Rough figures, taken from calculations and perturbed at random

| crystal | space group | case | theory | E(-2/-3) - E_VBM [eV] |
|---|---|---|---|---|
| monoclinic HfO2 | P21/c | In on Hf's site next to Ti on Hf's site | approximate HSE06 | 5.62 |